Estimated by a model fitted to DFT

Compound; Space group; System; Method; Remark; Result
beta-SiC; -; Al on C's site next to Mo on Si's site; surrogate HSE06; -; binding energy (attraction positive) for Al_C(0) + Mo_Si(+1) → Al_C–Mo_Si(+1) 1.74 eV
tetragonal SrTiO3; -; Al_Ti-Ta_Sr complex; surrogate HSE06; shallow levels aren't counted; transition level above valence band (+2/+1) 2.87 eV
ZnO; -; Ga_i in the +1 charge state, wurtzite; surrogate r2SCAN; -; migration enthalpy 0.85 eV
zinc-blende GaAs; -; zirconium atom occupying a gallium site beside substitutional gallium on the arsenic sublattice; surrogate HSE06; -; binding energy of the complex formed via Ga_As(0) + Zr_Ga(+1) → Ga_As–Zr_Ga(+1) 0.37 eV
fluorite CeO2; -; Na_Ce-Mn_i pair; ML-predicted HSE06; -; complex binding energy, Na_Ce(-3) + Mn_i(+2) → Na_Ce–Mn_i(-1) 1.91 eV
monoclinic HfO2; -; Be on Hf's site next to P on O's site; estimated HSE06; -; binding energy (positive if they attract) (between neutral defects) 5.22 eV
wurtzite GaN; -; Be_Ga-Ni_i pair; ML-predicted HSE06; -; energy released by the reaction Be_Ga(-1) + Ni_i(+1) → Be_Ga–Ni_i(0) 1.3 eV
Hf0.5Zr0.5O2 in hafnia's polar orthorhombic form, with Hf and Zr in alternate (001) planes; -; substitutional F on the O site with Ta substituting for Zr as its nearest neighbour; ML-estimated HSE06; -; binding energy (positive if they attract) (Fermi level at the host's own trapped hole's level) -0.23 eV
β-Si3N4; -; Lu on Si's site next to Zn on Si's site; surrogate HSE06; shallow levels aren't counted; -1/-2 level relative to the VBM 1.52 eV
bulk 2H-MoS2; -; O_S substitutional defect next to substitutional Fe on the Mo site; surrogate HSE06; -; binding energy in the neutral charge state 0.01 eV
InGaZnO4; P2/m; N in place of one O atom next to Sc in place of one Ga atom, an ordered alloy; ML-HSE06; -; complex binding energy for total charge +5 -0.37 eV
diamond cubic Si; Fd-3m; C on Si's site next to interstitial vanadium (V, which isn't a vacancy); ML-estimated HSE06; shallow levels aren't counted; transition level below conduction band (+2/+1) 0.82 eV
rutile (TiO2); -; interstitial fluorine beside lanthanum substituting for titanium; ML-predicted HSE06; -; binding energy for all-neutral constituents 1.02 eV
monoclinic ZrO2; P21/c; interstitial Co next to interstitial Li; ML-HSE06; -; binding energy (attraction positive) for Co_i(-1) + Li_i(+1) → Co_i–Li_i(0) 0.51 eV
GaSb; F-43m; +1 state of vacancy-mediated Li_Ga (V_Ga partner), zinc-blende; ML-predicted HSE06; -; rate-limiting migration barrier 1.27 eV
rutile SnO2; P42/mnm; first-neighbour pair formed by Cu occupying one Sn site and Hf at a site normally held by Sn; ML-predicted HSE06; shallow levels aren't counted; 0/-1 transition level relative to the CBM (downward) 1.9 eV
wurtzite BeO; -; nearest-neighbor pair of a Nb_Be substitution and F in place of one O atom; surrogate HSE06; shallow levels aren't counted; position of the -1/-2 level above the VBM 7.78 eV
Y2O3; -; interstitial Ge atom with charge +2, bixbyite; surrogate r2SCAN; -; activation energy for migration 1.42 eV
hexagonal La2O3; -; F occupying one O site paired with Sr on the La sublattice at nearest-neighbour distance; surrogate HSE06; shallow levels aren't counted; +1/0 ionization level above the VBM 0.45 eV
rock-salt MgO; -; B on Mg's site next to interstitial Li; surrogate HSE06; -; complex binding energy for total charge 0 1.62 eV
zinc-blende CdTe; -; C_Cd-I_Te complex; ML-predicted HSE06; -; energy released by the reaction C_Cd(0) + I_Te(+1) → C_Cd–I_Te(+1) 0.62 eV
LaAlO3; R-3c; migration of interstitial N, rhombohedral, charge +3; ML-HSE06; -; migration enthalpy 1.21 eV
ZnTe; F-43m; vanadium migration by the interstitial mechanism, zinc-blende, charge +1; ML-predicted r2SCAN meta-GGA; -; migration barrier 0.88 eV
zinc-blende AlAs; -; F on the As site paired with a As vacancy in the +3 charge state; ML-estimated HSE06; -; migration barrier 2.49 eV
α-Al2O3; -; substitutional Zn on the Al sublattice paired with an extra, interstitial Na atom; ML-estimated HSE06; shallow levels aren't counted; 0/-2 thermodynamic level below the CBM 0.27 eV
zinc-blende InP; -; complex of interstitial Cl and the As_In substitutional defect at nearest-neighbour separation; ML-predicted HSE06; -; binding energy when E_F lies at the conduction band's bottom 0.76 eV
Ru; -; As_Ru–V_Ru complex, hcp; surrogate r2SCAN; -; rate-limiting migration barrier 1.96 eV
bixbyite In2O3; -; F on O's site next to interstitial O; surrogate HSE06; shallow levels aren't counted; ε(+2/+1) referenced to the valence band edge 0.48 eV
wurtzite AlN; -; substitutional C on the N site and the La_Al substitutional defect on neighbouring sites; estimated HSE06; -; complex binding energy, C_N(-1) + La_Al(0) → C_N–La_Al(-1) -0.09 eV
beta-Ga2O3; C2/m; H interstitial and the Cd_Ga substitutional defect side by side; estimated HSE06; -; reaction energy gain for Cd_Ga(0) + H_i(+1) → Cd_Ga–H_i(+1) 0.34 eV
ZrSiO4; I41/amd; C migration by the interstitial mechanism, zircon-type, charge +4; ML-estimated r2SCAN; -; migration enthalpy 1.89 eV
α-quartz SiO2; -; Fe replacing a Si atom beside Al replacing a Si atom; ML-estimated HSE06; shallow levels aren't counted; energy of the +1/0 transition above the valence band top 0.51 eV